Machine-learning estimates, not calculations

compound; theory; remark; result
orthorhombic NiB(110)/orthorhombic CaAg(001); ML-r²SCAN+rVV10; -; work per unit area to separate the interface into two free surfaces 2.66 J/m2
hexagonal WC(10-10)/cubic PdAs2(110); ML-r²SCAN+rVV10; -; work per unit area to separate the interface into two free surfaces 2.34 J/m2
Fm-3m TaN(100) on P42/mnm V8N(110); ML-r²SCAN+rVV10; -; work per unit area to separate the interface into two free surfaces 4.48 J/m2
cubic HoHg(111)/rhombohedral NiCl2(0001); ML-r²SCAN+rVV10; this method failed a lab check: work of separation; work per unit area to separate the interface into two free surfaces 1.1 J/m2
V(110)–YB2(10−11) interface; ML-r²SCAN+rVV10; this method has passed no lab check, and failed one on pairs that react; reversible work per unit area to separate the interface into two free surfaces 3.74 J/m2
TaN(10-11) (P-62m)/orthorhombic ZrSi(010); ML-r²SCAN+rVV10; -; work per unit area to separate the interface into two free surfaces 3.03 J/m2
cubic LiGa(111)/rhombohedral PtCoO2(0001); ML-r²SCAN+rVV10; -; work per unit area to separate the interface into two free surfaces 3.95 J/m2
orthorhombic ZrPtGe(100)/tetragonal VNi3(001); ML-r²SCAN+rVV10; -; work per unit area to separate the interface into two free surfaces 4.04 J/m2
rhombohedral CuInO2(01-12)/cubic CdSe(110); ML-r²SCAN+rVV10; -; work per unit area to separate the interface into two free surfaces 0.94 J/m2
P42/mnm IrO2(100) on Fm-3m Ni(110); ML-r²SCAN+rVV10; -; work per unit area to separate the interface into two free surfaces 3.09 J/m2
I-42d CuInTe2(001) on F-43m YNiSb(110); ML-r²SCAN+rVV10; -; work per unit area to separate the interface into two free surfaces 1.61 J/m2
orthorhombic BiNbO4(010)/tetragonal CsAgO(101); ML-r²SCAN+rVV10; -; work per unit area to separate the interface into two free surfaces 0.85 J/m2